Surrogate-model predictions

{"compound": "α-Al2O3", "system": "Sn substituting for Al next to Zn at an Al site", "method": "surrogate HSE06", "binding energy (attraction positive) for Sn_Al(+1) + Zn_Al(0) → Sn_Al–Zn_Al(+1) [eV]": 0.11}
{"compound": "crystalline InGaZnO4, with Ga and Zn ordered in rows", "system": "silver at a zinc site next to a zinc interstitial", "method": "estimated HSE06", "remark": "shallow levels aren't counted", "ε(+2/+1) referenced to the valence band edge [eV]": 0.52}
{"compound": "BeO", "space_group": "P63mc", "system": "Pd interstitial carrying total charge +2, wurtzite", "method": "estimated HSE06", "energy barrier for diffusion (excluding formation) [eV]": 1.57}
{"compound": "zincblende AlAs", "system": "complex formed by an As vacancy and the vanadium interstitial", "method": "ML-estimated HSE06", "remark": "shallow levels aren't counted", "transition level above valence band (+2/+1) [eV]": 0.58}